## junction between β-(Al<sub>0.25</sub>Ga<sub>0.75</sub>)<sub>2</sub>O<sub>3</sub> and β-(In<sub>0.25</sub>Ga<sub>0.75</sub>)<sub>2</sub>O<sub>3</sub> grown on β-Al<sub>0.25</sub>In<sub>0.25</sub>Ga<sub>1.5</sub>O<sub>3</sub>(010)
an ML model of a dielectric-dependent hybrid+SOC results
remark: this method failed a lab check
band offset CBM(β-In<sub>0.5</sub>Ga<sub>1.5</sub>O<sub>3</sub>) − CBM(β-Al<sub>0.5</sub>Ga<sub>1.5</sub>O<sub>3</sub>): -0.89 eV

## As1 Cd1 Sb1 Sr2 [P2<sub>1</sub>/m], (100) slab
ML-r²SCAN+rVV10 results
surface energy σ: 0.57 J/m^2

## Al5 Mo3 [Amm2]
ML-r2SCAN meta-GGA results
G: 95 GPa

## F-43m SiGe(110) on Pnma Ca2SiO4(100)
ML-r²SCAN+rVV10 results
remark: this method failed a lab check
work of separation: 0.76 J/m^2

## Ag2 Cu6 Ga1 Pd9 [Fmmm]
ML-r2SCAN meta-GGA results
G: 49 GPa

## Ag<sub>3</sub>Sn contact to Si(111)
ML-r²SCAN with HSE06 band edges results
remark: this method failed a lab check
φ<sub>Bn</sub>: 0.68 eV

## amorphous SiO<sub>2</sub>/HfO<sub>2</sub> with a mixed-oxide dipole layer (75% Y, 25% Eu)
ML-r2SCAN meta-GGA results
remark: a learned potential made the glass; this method failed a lab check; the HfO2 is largely crystalline
gate threshold voltage shift: -0.406 V

## CaZn3As3 [P63mc], (11-20) surface
ML-DFT (PBEsol) results
surface energy σ: 0.58 J/m^2

## ordered Hg<sub>0.25</sub>Cd<sub>0.75</sub>Te [I-42m], point defect In<sub>Cd</sub>, in the growth that favours it most
ML-r²SCAN+rVV10 with HSE06 band edges results
remark: further charges may be stable
formation energy with the Fermi level at midgap: -0.02 eV

## Ge1 Pt1 S4 [C2/m]
ML-r²SCAN+rVV10 results
predicted E<sub>gap</sub>: 1.31 eV

## Ba3ZnPtO6 [R-3c], Cl on O's site
ML-HSE06 hybrid DFT results
remark: further charges may be stable
(0/+) thermodynamic transition level above the valence band edge: 2.20 eV

## non-crystalline LaAlSiScO<sub>x</sub> (La:Al:Si:Sc = 44:38:9:9)
ML-HSE06 hybrid DFT results
remark: a learned potential made the glass
predicted E<sub>g</sub> including tail states: 5.28 eV

## junction between SiGe (65.625% Ge) and GaAs grown on Si(001)
ML-HSE06+SOC results
remark: this method failed a lab check
band offset CBM(GaAs) − CBM(Si<sub>0.34375</sub>Ge<sub>0.65625</sub>): 0.14 eV

## a-Fe–Zr–C (83 at.% Fe, 13 at.% Zr and 4 at.% C)
ML-r2SCAN meta-GGA results
remark: a learned potential made the glass; the modulus is about 15% above a fully relaxed glass's
modulus of elasticity: 129 GPa

## La2 Sb1 Si6 Te8 [Pbam], (100) slab
ML-r2SCAN meta-GGA results
work function Φ: 4.40 eV

## Cu1 Mg1 O8 Te2 [P2<sub>1</sub>/c]
ML-r²SCAN+U results
ΔH<sub>f</sub>: -1.41 eV per atom

## Co1 Ga1 Ti2 [P4/mmm]
ML-r2SCAN meta-GGA results
ΔH<sub>f</sub>: -0.42 eV per atom

## Be3 Mg2 O15 Zn10 [Fddd]
ML-r2SCAN meta-GGA results
electron band mass: 0.32 m_0

## Li5 Mg1 Mn4 Rb5 Se10 [Cm]
ML-r²SCAN+rVV10 results
G: 15.8 GPa

## Sn4S3 [I-43d], (211) surface
ML-RPBE results
E<sub>ad</sub> of H using RPBE: 0.45 eV

## a-Ta–Ni–B (65 at.% Ta, 5 at.% Ni and 30 at.% B)
ML-r2SCAN meta-GGA results
remark: a learned potential made the glass
formation energy E<sub>f</sub>: -0.21 eV per atom

## film of cubic BaF<sub>2</sub>(110) on orthorhombic Sb<sub>2</sub>S<sub>3</sub>(100)
ML-r²SCAN+rVV10 with HSE06 band edges results
band offset VBM(BaF<sub>2</sub>) − VBM(Sb<sub>2</sub>S<sub>3</sub>): -3.45 eV

## non-crystalline Zn–Sb–Te–S (9 at.% Zn, 46 at.% Sb, 26 at.% Te and 19 at.% S)
ML-r2SCAN meta-GGA results
remark: a learned potential made the glass
low-frequency dielectric constant: 36.3

## Pb(001) on Sr-ended SrHfO3(101) (orthorhombic perovskite structure)
ML-r²SCAN+rVV10 results
remark: this method failed a lab check
work of separation: 0.53 J/m^2

## As2 Cs1 In1 Zn1 [C2/m]
ML-r²SCAN+rVV10 results
G: 19.4 GPa

## Mg2Al3Si [P63/mmc], (21-30) surface
ML-r2SCAN meta-GGA results
work function Φ: 3.90 eV

## Ag2 Au3 Ca1 Mg10 Pd4 [R-3m]
ML-r2SCAN meta-GGA results
B<sub>0</sub>: 76 GPa

## HfRh on AlSb(110)
ML-r2SCAN meta-GGA results
interfacial energy γ: 0.23 J/m^2

## F7 K3 W1 [P4/mbm]
ML-HSE06 hybrid DFT results
predicted E<sub>gap</sub>: 2.39 eV

## Co1 Ge1 O2 [P4/mmm]
ML-r2SCAN meta-GGA results
ΔH<sub>f</sub>: -1.06 eV per atom

## Fe2 H3 O9 Ru1 [P-3m1]
ML-r²SCAN+U results
G: 64 GPa

## I4/mmm BaO2(001) on Fd-3m Ge(100)
ML-r²SCAN+rVV10 results
remark: this method failed a lab check
work of separation: 1.09 J/m^2